Machine-learning estimates, not calculations

* wurtzite gallium mononitride (P6$_{3}$mc, no. 186), Cr-Zn pair (Cr$_{\mathrm{i}}$–Zn$_{\mathrm{Ga}}$): ML-predicted HSE (remark: shallow levels aren't counted) charge-state transition level (2+/+) referenced to the VBM 1.16 eV
* wurtzite aluminium nitride (P6$_{3}$mc, no. 186), La-As pair (La$_{\mathrm{Al}}$–As$_{\mathrm{N}}$): ML-predicted HSE (remark: shallow levels aren't counted) charge-state transition level (4+/3+) referenced to the VBM 0.36 eV
* 3C-carborundum, K-Zn pair (K$_{\mathrm{i}}$–Zn$_{\mathrm{C}}$): ML-predicted HSE binding energy (neutral defects, positive = bound) 2.25 eV
* β-trisilicon tetranitride (P6$_{3}$/m, no. 176), vacancy-Ag pair (V$_{\mathrm{Si}}$–Ag$_{\mathrm{Si}}$): ML-estimated HSE binding energy (neutral defects, positive = bound) 2.45 eV
* ZB gallium monoarsenide, Si-Ba pair (Si$_{\mathrm{As}}$–Ba$_{\mathrm{Ga}}$): ML-estimated HSE (remark: shallow levels aren't counted) charge-state transition level (+/0) under the CBM 1.25 eV
* cubic diamond (carbon), H-P pair (H$_{\mathrm{i}}$–P$_{\mathrm{C}}$): ML-estimated HSE binding energy (neutral defects, positive = bound) 2.38 eV
* cubic yttrium sesquioxide (Ia-3, no. 206), vacancy-P pair (V$_{\mathrm{O}}$–P$_{\mathrm{Y}}$): surrogate HSE binding energy (neutral defects, positive = bound) 1.1 eV
* hexagonal La2O3 (P-3m1), P on La's site next to interstitial K: ML-predicted HSE (remark: shallow levels aren't counted) charge-state transition level (2-/3-) referenced to the VBM 4.89 eV